## Y3H10C6N3O4 in Pna21, (110) surface, from the bulk band edges
ML-r2SCAN results
ionization potential: 6.04 eV

## CsVO3 (cesium metavanadate) in Pbcm, (010) surface plane, from the bulk band edges
ML-HSE06 results
ionization potential: 7.28 eV

## ZnTaO3 in P-1, (001) surface, from the bulk band edges
ML-r2SCAN results
ionization potential: 6.24 eV

## ZnTiNb2O8(100) surface in P-4m2, from the bulk band edges
ML-r2SCAN results
ionization potential: 7.37 eV

## BiNpO4(OH)2(01-3) surface in P-1, from the bulk band edges
ML-HSE06 results
ionization potential: 7.13 eV

## V12WO33(001) surface in C2, from the bulk band edges
ML-HSE06 results
ionization potential: 9.23 eV

## Cu2Te2O5Br2(110) surface in P-4, from the bulk band edges
ML-HSE06 results
ionization potential: 7.33 eV

## Cs5OBrCl2 in Immm, (114) surface, from the bulk band edges
ML-HSE06 results
ionization potential: 2.78 eV

## Ti3Pb2O10(010) surface in Cmm2, from the bulk band edges
ML-r2SCAN results
ionization potential: 7.37 eV

## Y2SO6(010) surface in P2_12_12_1, from the bulk band edges
ML-r2SCAN results
ionization potential: 7.40 eV

## ScTlF6(01-12) surface in R-3, from the bulk band edges
ML-r2SCAN results
ionization potential: 10.81 eV

## K3B3O10(11-1) surface in P-1, from the bulk band edges
ML-r2SCAN results
ionization potential: 4.98 eV

## SrHf(AsO4)2 in C2/m, (11-2) surface, from the bulk band edges
ML-HSE06 results
ionization potential: 8.79 eV

## Ba4HfP4(100) surface in P4_2/nmc, from the bulk band edges
ML-HSE06 results
ionization potential: 3.28 eV

## Pt3SeS2(100) surface in C2/c, from the bulk band edges
ML-r2SCAN+rVV10 results
ionization potential: 5.77 eV

## SrTi2SnO6(110) surface in Fm-3m, from the bulk band edges
ML-HSE06 results
ionization potential: 5.75 eV

## Ta2Cu3SeO11(100) surface in P2_1/c, from the bulk band edges
ML-HSE06 results
ionization potential: 8.14 eV

## WO3 in R-3c, (11-20) surface, from the bulk band edges
ML-r2SCAN results
ionization potential: 8.75 eV

## NaRhF6(010) surface in P-1, from the bulk band edges
ML-r2SCAN results
ionization potential: 8.37 eV

## Gd3Lu8B6I3O24 in P4/mmm, (102) surface, from the bulk band edges
ML-HSE06 results
ionization potential: 6.04 eV

## BaSi2O2N2(110) surface in P2_1, from the bulk band edges
ML-HSE06 results
ionization potential: 5.47 eV

## Na9ReMo5O23(31-1) surface in C2/m, from the bulk band edges
ML-r2SCAN+U results
ionization potential: 7.39 eV

## Ag2InBS4(010) surface in Pmn2_1, from the bulk band edges
ML-HSE06 results
ionization potential: 6.08 eV

## RbBC3BrF9(100) surface in P2_13, from the bulk band edges
ML-HSE06 results
ionization potential: 8.59 eV

## Sr3GeN3(01-12) surface in R-3, from the bulk band edges
ML-HSE06 results
ionization potential: 2.89 eV

## AgZn2BS4 in I-42m, (001) surface, from the bulk band edges
ML-r2SCAN results
ionization potential: 5.60 eV

## Ca3La6ZnO13 in Fddd, (102) surface, from the bulk band edges
ML-r2SCAN results
ionization potential: 4.43 eV

## PbTiS3(011) surface in P2_1/m, from the bulk band edges
ML-r2SCAN results
ionization potential: 5.48 eV

## SrCaTiGeO6(230) surface in Pc, from the bulk band edges
ML-r2SCAN results
ionization potential: 6.76 eV

## Y2Te2O7F2(10-11) surface in P6_3/m, from the bulk band edges
ML-HSE06 results
ionization potential: 7.81 eV

## Cs9Li6CuTe9Au2(011) surface in P-1, from the bulk band edges
ML-r2SCAN+rVV10 results
ionization potential: 3.24 eV

## SrF2·H2O(001) surface in Pnma, from the bulk band edges
ML-r2SCAN results
ionization potential: 7.50 eV